Machine-learning estimates for real and hypothetical materials (not first-principles results).

Calculations on a V$_{O}^{×}$ center in monoclinic Sr$_{2}$EuOsO$_{6}$ (space group P2$_{1}$/c) (under oxygen-rich conditions) with ML-r2SCAN yield a change in net magnetisation of 1.8 μ_B. With ML-r²SCAN shifted to the HSE06 gap with spin–orbit coupling, we obtain for tetragonal CdAgBiF$_{6}$ (space group P4$_{2}$nm) an ordinary refractive index at 589 nm of 1.7. Calculations on trigonal LiRbPdF$_{6}$ (space group P3m1) with ML-r²SCAN shifted to the HSE06 gap yield a predicted absorption threshold measured from the band-gap energy of 0.08 eV. With ML-r2SCAN, we obtain for Y3ScZnGa10Pd4 (space group Cmmm) a solar-weighted absorptance of an optically thick sample of 39 %. With ML-r²SCAN+U shifted to the HSE06 gap, we obtain for orthorhombic BaSm$_{2}$CaO$_{5}$ (space group Immm) an index of refraction n for 589 nm light of 2.0. With ML-r²SCAN+rVV10, we obtain for rhombohedral Ti$_{2}$MnSe$_{2}$ (space group R$\bar{3}$m) an absorption cross section per unit volume of a small sphere in water from 700 to 1350 nm of 5.7 μm²/μm³. Calculations on La5O4(TeO3)2I3 (space group C2/m) with ML-r2SCAN yield a volume of 22 A^3/atom. With ML-r2SCAN, we obtain for rhombohedral NaSn$_{2}$P$_{2}$ (space group R$\bar{3}$m) a shear-wave speed c$_{s}$ of 2.4 km/s. With ML-r2SCAN, we obtain for tetragonal Sr$_{48}$TiCr$_{3}$Ga$_{12}$ (space group P4/mmm) a total magnetic moment per atom of 0.06 μB/atom. With ML-r²SCAN+rVV10, we obtain for cubic PtIrBr$_{7}$ (space group Pa$\bar{3}$) a bandgap pressure coefficient α$_{P}$ of -6 meV/GPa. With ML-r2SCAN, we obtain for monoclinic Y$_{2}$InZn$_{3}$ (space group Cm) an interband imaginary permittivity ε″ at 5 eV of 9. Calculations on ScAg2Al (space group C2/m) with ML-r2SCAN yield a Young's modulus (Y) of 91 GPa.